A fitted model's guesses for materials that may not exist.

ML-r2SCAN gives Sr6LaN4 in P-3m1 a K0 of 33 GPa. ML-r2SCAN gives monoclinic SrSc3In6Fe3Pt in P21/m a K0 of 73 GPa. ML-r2SCAN gives MgMo3Se4 in P-1 a K0 of 67 GPa. ML-r2SCAN gives tetragonal MoW4Bi in P4/nmm a K0 of 99 GPa. ML-r²SCAN+rVV10 gives tetragonal Na2Y2Hg3 in P4mm a K0 of 31 GPa. ML-r2SCAN gives Mg9Al2In3Pd18Pt4 in P4/mmm a K0 of 145 GPa. ML-r2SCAN predicts that tetragonal Ba3HfCo4 in P4/mmm has a K0 of 32 GPa. ML-r2SCAN predicts that Y6Bi17PdO36 in P1 has a K0 of 52 GPa.